# Learned estimates of DFT results for possibly hypothetical materials (not simulated directly)

orthorhombic Ru<sub>2</sub>Si(010) grown on cubic TiC(100) / ML-r²SCAN+rVV10 (remark: this method failed a lab check) / work of separation 3.37 J m-2
Im-3m V(110) on Pnma Sb2S3(101) / ML-r²SCAN+rVV10 (remark: this method failed a lab check) / work of separation 3.47 J m-2